ML estimates:

CdS/InAsSb (Sb content 12.5%) interface on GaAs(001) | ML-HSE06 + spin-orbit coupling (remark: this method failed a lab check) | valence band lineup (first layer measured from the second layer) -1.80 eV
4H-SiC covered by a-Sr0.7Ga0.3Se1.15 | ML-r²SCAN with hybrid band edges (remark: a learned potential made the glass; this method failed a lab check) | electron barrier height -0.01 eV